Neural-network predictions for known or invented materials (not simulated directly)

| Crystal | Space group | Method | Predicted band gap [eV] |
|---|---|---|---|
| Li2B3ON3 | Pmm2, No. 25 | ML-r²SCANh | 4.0 |
| PdTi2Se4 | C2/m, No. 12 | ML-DFT-r2SCAN | 0.0 |
| LaGeTe | P4/nmm, No. 129 | ML-DFT-PBEsol | 0.0 |
| Cs2RbAl3Sb4P8 | P1, No. 1 | ML-r²SCAN+rVV10 | 1.3 |
| K2AuICl6 | P21/c, No. 14 | ML-r²SCAN+rVV10 | 1.4 |
| Ti3V3Ga2 | R32, No. 155 | ML-DFT-r2SCAN | 0.0 |
| Zn3In2Ag2HgSe8 | P2/m | ML-r²SCAN+rVV10 | 0.4 |
| TiMnCoSi | F-43m, No. 216 | ML-DFT-r2SCAN | 0.7 |
| U2TlGaW2O12 | Pc | ML-r²SCAN+U | 1.4 |
| La6HfZr2N9 | Immm, No. 71 | ML-DFT-r2SCAN | 0.0 |
| C4H6N2O3 | P212121, No. 19 | ML-r²SCAN+rVV10 | 3.8 |
| Sr3Bi2O7 | I4/mmm | ML-DFT-r2SCAN | 0.0 |